Approximate values from a learned model for materials that may not exist.

ML-r²SCAN+rVV10 predicts that rhombohedral ZnAl11NO20 [R3m, #160] has a Poisson's ratio of 0.296. ML-DFT-r2SCAN predicts that tetragonal Sn6Cu12Zn12La8Sr3 [P4/mbm, #127] has a Poisson's ratio of 0.293.